Within ML-HSE06, GeSeS (I41/acd) is found to have a predicted band gap E_g of 2.70 eV.

RbSc3S4 (P63/mmc, hexagonal) was studied in ML-r2SCAN, where its ħω_p (r²SCAN) equals 3.14 eV.

the Si0.15625Ge0.84375/Ge0.9375Sn0.0625 heterojunction (substrate: Ge(001)) was studied in ML-HSE06 + spin-orbit coupling (remark: this method failed a lab check), where its valence band offset E_v(Si0.15625Ge0.84375) − E_v(Ge0.9375Sn0.0625) equals -0.24 eV.

Within ML-PBEsol, ZnFe3Co4Mo3Pd (Fddd, orthorhombic) is found to have a heat of formation of -0.02 eV atom⁻¹.